Predictions of a model fitted to DFT for possibly hypothetical materials

[ML-HSE06, on the structure from r2SCANh] Al₅SiO₂N₅ (Pm, #6): high-frequency dielectric constant (HSE06) = 3.60